ThNi5 (P6/mmm), (11-20) surface by ML-r²SCAN => E_surf 2.1 J/m²